A machine-learned model estimated all of the following values to approximate the stated functional; they are not calculations or measurements. Some random noise has been added.

System: one Co atom in an interstitial position at the interface between ErSi and Si(110) (remark: an idealized interface); functional: ML-predicted r2SCAN; interfacial segregation energy (energy at the preferred interface site, taking the semiconductor interior as zero): -2.2 eV.
Property: dopant segregation energy (positive if the dopant prefers the semiconductor interior to every interface site); system: interstitial Pd at the boundary between SiGe(110) and a film of TaB2 (AlB2 type) (remark: an idealized interface); ML-predicted r2SCAN value: -1.5 eV.
The value we adopt for the ML-predicted r2SCAN solute segregation energy (energy with the dopant at its preferred interface site less that with it in the semiconductor) of a single Ru interstitial at the plane of contact between IrSn and Ge(001) (remark: an idealized interface) is -1.76 eV.
What does ML-predicted r2SCAN give for the best-site segregation energy (interface minus semiconductor interior) of a substitutional S atom at the interface that Ge(111) forms with TaGe2 (remark: an idealized interface)? about -3.0 eV.
The ML-predicted r2SCAN data give the interface segregation energy (referenced to the dopant inside the semiconductor, negative if the best interface site attracts it) for interstitial B at the interface that Si(001) forms with WSi2 (remark: an idealized interface) as -3.48 eV.
Property: best-site segregation energy; system: the Cu interstitial located at the Si(001)/Re2P (relaxed from COD 9009204) boundary (remark: an idealized interface); ML-predicted r2SCAN value: -1.76 eV.
Result for a substitutional In atom at the interface of Ge(001) with an overlayer of CoSi (remark: an idealized interface), ML-predicted r2SCAN level, segregation energy (negative when the best interface site is more stable than a site inside the semiconductor): about -1.0 eV.
Our ML-predicted r2SCAN estimate of the segregation energy (minimum dopant energy over interface sites minus its energy within the semiconductor) for ScIr on Si(110) with interstitial S at the interface (remark: an idealized interface) is -2.9 eV.
For the Mo3Si (A15)/Ge(001) heterointerface hosting the In-on-Ge substitution (remark: an idealized interface), the ML-predicted r2SCAN segregation energy (energy change on moving the dopant from inside the semiconductor to its most stable interface site) is about -1.13 eV.
For the interface segregation energy (lowest-energy interface site minus semiconductor bulk site) for an interface between amorphous Nb0.9Ti0.1O2.45 and SiGe(001) containing an extra N atom between lattice sites (remark: an idealized interface; a learned potential made the glass), the ML-predicted r2SCAN value is -1.5 eV.
System: a single Ni interstitial at the interface of ScGe (CrB type) on Si(110) (remark: an idealized interface); functional: ML-predicted r2SCAN; segregation energy per atom (most stable interface position minus a position inside the semiconductor): -2.0 eV.
The ML-predicted r2SCAN value of the segregation energy (minimum dopant energy over interface sites minus its energy within the semiconductor) for an extra Ag atom between lattice sites sitting between the MgIn film and the Si(001) surface (remark: an idealized interface) is about -2.57 eV.
With exchange and correlation described by ML-predicted r2SCAN, the bulk-to-interface transfer energy (dopant energy at the best interface site minus that in the semiconductor) for the Cu interstitial at the Si(110) face beneath a layer of HfN (rock salt) (remark: an idealized interface) is -1.14 eV.
Modelling the As_Si substitutional defect where Hf5Si3 meets SiGe(110) (remark: an idealized interface) with ML-predicted r2SCAN, one finds that the best-site segregation energy (interface minus semiconductor interior) is -0.9 eV.
In the ML-predicted r2SCAN description of the Ni interstitial at the interface that Si(111) forms with HfGe (remark: an idealized interface), the segregation energy per dopant atom is -2.2 eV.
